Machine-learning estimates, not calculations

the hexagonal Ti(0001)/hexagonal ZnS(0001)A [4H polytype] interface was studied in ML-predicted r²SCAN+rVV10 (remark: this method failed a lab check: work of separation), where its W_sep equals 2.5 J/m^2.
Within ML-predicted r²SCAN+rVV10, Im-3m Nb(110) on Cmcm Zr3AlN(021) is found to have a W_sep of 4 J/m^2.
Within ML-predicted r²SCAN+rVV10, the CsCl-type HoRh(100)/4H-CdBr2(0001) [4H polytype] interface (remark: this method failed a lab check: work of separation) is found to have a W_sep of 1 J/m^2.
Within ML-predicted r²SCAN+rVV10, P63/mmc Ti2AlN(0001) on P-3m1 MgO2H2(0001) (remark: this method failed a lab check: work of separation) is found to have a W_sep of 0.6 J/m^2.
Within ML-predicted r²SCAN+rVV10, the cubic Fe(110)/cubic V3Si(100) interface is found to have a W_sep of 4.9 J/m^2.
Fm-3m Cu(100) on R-3m NaRhO2(10-14) was studied in ML-predicted r²SCAN+rVV10 (remark: this method failed a lab check: work of separation), where its W_sep equals 1.7 J/m^2.
Within ML-predicted r²SCAN+rVV10, I4/mmm Sr2TiO4(001) on I-42d CuInTe2(001) is found to have a W_sep of 0.4 J/m^2.
Tl(0001) on top of rock salt-type LiF(110) was studied in ML-predicted r²SCAN+rVV10 (remark: this method failed a lab check: a work of adhesion's change between two substrates), where its W_sep equals 0.3 J/m^2.
Within ML-predicted r²SCAN+rVV10, the hexagonal InGaO3(0001)/hexagonal WS2(0001) interface is found to have a W_sep of 0.2 J/m^2.
Within ML-predicted r²SCAN+rVV10, the tetragonal BaCu2O2(001)/cubic LiCl(100) interface is found to have a W_sep of 0.6 J/m^2.
Within ML-predicted r²SCAN+rVV10, the hexagonal YSF(10-10)/tetragonal Bi2O2Te(103) interface is found to have a W_sep of 0.5 J/m^2.
the monoclinic Hf2Te(100)/tetragonal TeO2(100) interface was studied in ML-predicted r²SCAN+rVV10 (remark: this method failed a lab check: work of separation), where its W_sep equals 2.7 J/m^2.
the cubic LaCd(110)/orthorhombic SrSnO3(010) interface was studied in ML-predicted r²SCAN+rVV10 (remark: this method failed a lab check: work of separation), where its W_sep equals 2.9 J/m^2.
P63/mmc Pt2Si3(10-10) on Pnma LaAsTe(001) was studied in ML-predicted r²SCAN+rVV10 (remark: this method failed a lab check: work of separation), where its W_sep equals 1.2 J/m^2.
Within ML-predicted r²SCAN+rVV10, P41212 TeO2(100) on Pnma Ca2Ge(001) is found to have a W_sep of 2.6 J/m^2.
the tetragonal V8N(110)/body-centered cubic Na(100) interface was studied in ML-predicted r²SCAN+rVV10, where its W_sep equals 1.3 J/m^2.
the hexagonal NbN(10-10)/tetragonal Bi2O2Se(101) interface was studied in ML-predicted r²SCAN+rVV10 (remark: this method failed a lab check: work of separation), where its W_sep equals 0.6 J/m^2.
Within ML-predicted r²SCAN+rVV10, the cubic PbS(100)/rhombohedral RbErS2(0001) interface is found to have a W_sep of 0.2 J/m^2.
Within ML-predicted r²SCAN+rVV10, the high-temperature hexagonal BaAl2O4(0001)/orthorhombic SnS(100) interface is found to have a W_sep of 0.6 J/m^2.
Within ML-predicted r²SCAN+rVV10, the hexagonal Sr(10-10)/β-DyH2(110) interface is found to have a W_sep of 0.9 J/m^2.
the face-centered cubic Pb(100)/cubic Ge(111) interface was studied in ML-predicted r²SCAN+rVV10 (remark: this method failed a lab check: work of separation), where its W_sep equals 1.3 J/m^2.
the orthorhombic CuSe2(101)/tetragonal LaCuOS(001) interface was studied in ML-predicted r²SCAN+rVV10 (remark: this method failed a lab check: work of separation), where its W_sep equals 1 J/m^2.
Within ML-predicted r²SCAN+rVV10, the tetragonal Cu2HgSiTe4(110)/rhombohedral GeTe(11-20) interface is found to have a W_sep of 0.6 J/m^2.
Fm-3m Ir2P(100) on R-3m KDyS2(10-11) was studied in ML-predicted r²SCAN+rVV10 (remark: this method failed a lab check: work of separation), where its W_sep equals 1.4 J/m^2.